{"formula": "Fm-3m TbAs(100) on Fmmm Cs2P3(001)", "xc": "ML-r2SCAN+rVV10 with HSE06 band edges", "remark": "this method failed a lab check; 4f levels left out", "n-type Schottky barrier height [eV]": 1.50}
{"formula": "film of titanium silicon carbide (0001) [P63/mmc] on Mg2PN3(100) [Cmc21]", "xc": "ML-r2SCAN+rVV10 with HSE06 band edges", "remark": "this method failed a lab check", "n-type Schottky barrier height [eV]": 2.21}
{"formula": "film of iron platinum (001) [P4/mmm] on molybdenum disulfide (0001) [P63/mmc]", "xc": "ML-r2SCAN+rVV10 with HSE06 band edges", "remark": "this method failed a lab check", "n-type Schottky barrier height [eV]": 0.62}
{"formula": "film of trinickel silicide (100) [Pm-3m] on gallium arsenide (100) [F-43m]", "xc": "ML-r2SCAN+rVV10 with HSE06 band edges", "remark": "this method failed a lab check", "n-type Schottky barrier height [eV]": 1.03}
{"formula": "film of lanthanum monoselenide (100) [Fm-3m] on RuGe(100) [P213]", "xc": "ML-r2SCAN+rVV10 with HSE06 band edges", "remark": "this method failed a lab check", "n-type Schottky barrier height [eV]": 0.35}
{"formula": "P63/mmc V2GaC(0001) on 6H SiC(10-10)", "xc": "ML-r2SCAN+rVV10 with HSE06 band edges", "remark": "this method failed a lab check", "n-type Schottky barrier height [eV]": 1.35}
{"formula": "film of Ti5Se4(100) [I4/m] on Ca2Ga2O5(010) [Ima2]", "xc": "ML-r2SCAN+rVV10 with HSE06 band edges", "remark": "this method failed a lab check", "n-type Schottky barrier height [eV]": 0.43}
{"formula": "film of copper(110) [Fm-3m] on YCrN(110) [F-43m]", "xc": "ML-r2SCAN+rVV10 with HSE06 band edges", "remark": "this method failed a lab check", "n-type Schottky barrier height [eV]": 0.66}
{"formula": "film of YCu5(10-10) [P6/mmm] on RbNdO2(0001) [R-3m]", "xc": "ML-r2SCAN+rVV10 with HSE06 band edges", "remark": "this method failed a lab check; 4f levels left out", "n-type Schottky barrier height [eV]": 4.05}
{"formula": "film of cadmium(0001) [P63/mmc] on aluminum carbide (0001) [R-3m]", "xc": "ML-r2SCAN+rVV10 with HSE06 band edges", "remark": "this method failed a lab check", "n-type Schottky barrier height [eV]": 0.73}
{"formula": "film of iridium oxide (100) [P42/mnm] on uranium trioxide (110) [Pm-3m], fit 2", "xc": "ML-r2SCAN+rVV10 with HSE06 band edges", "remark": "this method failed a lab check", "n-type Schottky barrier height [eV]": 0.75}
{"formula": "P63/mmc V2GaC(0001) on Pmmn CrSBr(001)", "xc": "ML-r2SCAN+rVV10 with HSE06 band edges", "remark": "this method failed a lab check", "n-type Schottky barrier height [eV]": 0.34}